Estimates, from a fitted model

# ML-estimated elastic stiffness constant C11 [GPa]; ML-estimated formation enthalpy [eV per atom]; ML-estimated bulk modulus [GPa]; ML-estimated atomic volume [Å³]; ML-estimated highest phonon frequency [THz]
FeSiCu₂ (#225) 219, -0.11, 161, 11.60, 10.1
Ho₂Zr₂SO₁₀ 253, -3.33, 150, 12.42, 30.8
K₅Zn₈ 38.3, -0.05, 17.8, 29.1, 5.79
MnNbCoGe 255, -0.36, 190, 13.30, 8.01
Pd₃Cl 153, -0.27, 106, 16.35, 7.68
Cr2.64Pd3.36Sb 175, -0.31, 132, 15.44, 6.89
Fe23C6 286, 0.05, 170, 10.10, 19.9
Mn₁.₀₄Ge₀.₁₁₅₈Si₁.₈₁₄₂ 310, -0.27, 150, 12.51, 14.5
Re₀.₇Mo₀.₃ 515, 0.03, 337, 14.99, 6.73
CdLa₂ 51, -0.23, 35.3, 32.8, 3.31
Ga₀.₀₁SbIn₀.₉₉ 66, -0.15, 46.8, 34.1, 5.61
In₂Cd₂Se₅ 72, -0.64, 40.4, 27.6, 7.37
Ti(ReO₄)₂ 160, -2.03, 52, 15.31, 29.2
Mg4CeAs12 92, -0.51, 52, 22.4, 9.35
Ti₀.₁₄V₀.₈₆ 205, -0.04, 147, 14.26, 8.76
TaTiV 177, -0.03, 142, 16.69, 8.79